Neural-network predictions for known or invented materials (not calculations)

We ran an ML model of the study of a defect (r²SCAN+rVV10, against HSE06's band edges) on interstitial B in InSiTe3 (space group P-31m) (remark: further charges may be stable) and found that its E_form (mid-gap Fermi level, growth conditions favoring the defect) is 2.5 eV. We ran an ML model of the study of a defect (r²SCAN, against HSE06's band edges) on interstitial S in CaAl2Si2As2 (space group R-3m) (remark: further charges may be stable) and found that its E_form (mid-gap Fermi level, growth conditions favoring the defect) is 2.8 eV. When Cl_i in RbCuCl3 (rubidium copper trichloride) (space group Pnma) (defect formation energy minimized over growth conditions) is calculated with ML-r²SCAN+rVV10 with HSE06 band edges (remark: further charges may be stable), the formation energy ΔEf with the Fermi level at the center of the bandgap is 1.5 eV. We ran an ML model of the study of a defect (r²SCAN+rVV10, against HSE06's band edges) on La_Ca in anti-Ruddlesden–Popper Ca4Bi2O (remark: further charges may be stable) and found that its E_form (mid-gap Fermi level, growth conditions favoring the defect) is -0.1 eV. When I_S in Ga2ZnSiS4 (space group Pmn21) (defect formation energy minimized over growth conditions) is calculated with ML-r²SCAN with HSE06 band edges (remark: further charges may be stable), the formation energy ΔEf with the Fermi level at the center of the bandgap is 1.7 eV. When Li on Se's site in La3CuSiSe7 (space group P63) (in the growth that favours it most) is calculated with ML-r²SCAN+rVV10 with HSE06 band edges (remark: further charges may be stable), the formation energy ΔEf with the Fermi level at the center of the bandgap is 1.7 eV. We ran ML-r²SCAN+rVV10 with HSE06 band edges on Mg on In's site in AgCd2InSe4 (space group I-42m) (in the growth that favours it most) (remark: further charges may be stable) and found that its formation energy ΔEf with the Fermi level at the center of the bandgap is 0.6 eV. When Cd_S in Cd4BaS5 (space group I-4) (defect formation energy minimized over growth conditions) is calculated with ML-r²SCAN+rVV10 with HSE06 band edges (remark: further charges may be stable), the formation energy ΔEf with the Fermi level at the center of the bandgap is 1.2 eV. We ran ML-r²SCAN+rVV10 with HSE06 band edges on N_Se in Zr3Sn2Se8 (space group C2/m) (defect formation energy minimized over growth conditions) (remark: further charges may be stable) and found that its formation energy ΔEf with the Fermi level at the center of the bandgap is 0.9 eV. When Se_As in BaAs2 (space group Pc) (defect formation energy minimized over growth conditions) is calculated with ML-r²SCAN+rVV10 with HSE06 band edges (remark: further charges may be stable), the formation energy ΔEf with the Fermi level at the center of the bandgap is 1.6 eV. We ran ML-r²SCAN with HSE06 band edges on Ti on Zn's site in CdZnS2 (space group Pna21) (in the growth that favours it most) (remark: further charges may be stable) and found that its formation energy ΔEf with the Fermi level at the center of the bandgap is 0.4 eV. When O_i in Ta2SiO7 (space group Cmmm) (defect formation energy minimized over growth conditions) is calculated with ML-r²SCAN with HSE06 band edges (remark: further charges may be stable), the formation energy ΔEf with the Fermi level at the center of the bandgap is 2.8 eV. We ran an ML model of the study of a defect (r²SCAN, against HSE06's band edges) on Pt_Ru in ordered RuSe0.5S1.5 (space group P21) (remark: further charges may be stable) and found that its E_form (mid-gap Fermi level, growth conditions favoring the defect) is 0.2 eV. We ran ML-r²SCAN with HSE06 band edges on N_Ge in Mg6GeO8 (space group Fm-3m) (defect formation energy minimized over growth conditions) (remark: further charges may be stable) and found that its formation energy ΔEf with the Fermi level at the center of the bandgap is 6.6 eV. We ran ML-r²SCAN with HSE06 band edges on Co_Bi in SrBi2Nb2O9 (strontium bismuth niobate) (space group Cmc21) (defect formation energy minimized over growth conditions) (remark: further charges may be stable) and found that its formation energy ΔEf with the Fermi level at the center of the bandgap is 1.8 eV. We ran an ML model of the study of a defect (r²SCAN+rVV10, against HSE06's band edges) on N_S in InGeS3 (space group P-31m) (remark: further charges may be stable) and found that its E_form (mid-gap Fermi level, growth conditions favoring the defect) is 2.9 eV.